MgPdSi (I4/mmm), (105) surface | ML-DFT-r2SCAN | electron work function 4.1 eV
Bi2O3 (−101)–Cr (110) interface | ML-r2SCAN+rVV10 (remark: this method failed a lab check) | separation work 2.2 J/m^2
AgIn3As2Te2 (P-4m2) | ML-HSE06 with spin–orbit coupling | conduction-band effective mass 0.05 m₀
Pt5Ga3 on Ge(001) | ML-r2SCAN with HSE06 band edges (remark: this method failed a lab check) | Schottky barrier height for electrons 0.6 eV
amorphous silicon calcium aluminum oxynitride (Si0.68Ca0.27Al0.05O0.783N0.615) | ML-r2SCAN+rVV10 (remark: a learned potential made the glass) | mass density 2.8 g/cm³
Ag1 B4 F1 O6 (C2, #5) | ML-DFT-r2SCAN | elastic shear modulus 17 GPa
Sc2ZnPt2 (P4/mbm) | ML-DFT-r2SCAN | predicted band gap 0.0 eV
Pd(001) on HfO2(111) (baddeleyite structure) | ML-r2SCAN+rVV10 with HSE06 band edges | Schottky barrier height for electrons 2.4 eV
Ga2 Mg1 S2 Se2 (R-3m, #166), nitrogen atom occupying a sulfur lattice site (NS) | ML-DD-RSH-CAM (remark: further charges may be stable) | (0/-) acceptor level above the valence band 1.1 eV
VIr3 (110) with a Ti2AlN (0001) overlayer | ML-r2SCAN+rVV10 (remark: this method failed a lab check) | ideal work of separation (W_sep) 6.0 J/m^2
a-Si0.73Zn0.27Ox | ML-r2SCAN+rVV10 (remark: a learned potential made the glass) | E-modulus 61 GPa
InP (100)/MgTe2 (100) stack | ML-r2SCAN+rVV10 with HSE06 band edges | hole barrier from InP into MgTe2 -0.3 eV
In5 S4 Sc1 (C2/m, #12) | ML-r2SCAN+rVV10 | predicted band gap 0.0 eV
Al6 Ba4 O12 Te1 (I-43m, #217), (411) slab | ML-DFT-r2SCAN | valence band maximum below the vacuum level 3.6 eV
H1 Mo2 Na3 O8 (C2/m, #12) | ML-DFT-HSE06 | predicted band gap 5.7 eV
ordered ZrNiGe0.5Si0.5 (I-42m, #121) | ML-DFT-r2SCAN | elastic shear modulus 89 GPa
Al (111) with a LaPd3 (110) overlayer | ML-r2SCAN+rVV10 (remark: this method failed a lab check) | ideal work of separation (W_sep) 3.6 J/m^2
AlN (10-10) with a TaC (100) overlayer, lattice match 2 | ML-r2SCAN+rVV10 (remark: this method failed a lab check) | ideal work of separation (W_sep) 1.6 J/m^2
B3 Ru5 (Cmmm, #65) | ML-DFT-r2SCAN | predicted band gap 0.0 eV
Ti5Sn3 on AlAs (001) | ML-DFT-r2SCAN | areal energy density of the interface 0.3 J/m^2
Ge2 N4 O6 Y3 Zn4 (P-1, #2) | ML-GW (G0W0@r2SCAN) | predicted band gap 2.3 eV
B1 Bi1 Ti4 (P21/m, #11), (100) slab | ML-DFT-r2SCAN | surface energy 1.2 J/m^2
Pt2 Rh1 Ti3 (Cmmm, #65) | ML-DFT-r2SCAN | plasma energy 4.7 eV
Ag3 C1 Ge3 Mo2 Sc3 (F-43m, #216) | ML-DFT-r2SCAN (remark: without LO-TO splitting) | highest optical phonon frequency at Γ 569 1/cm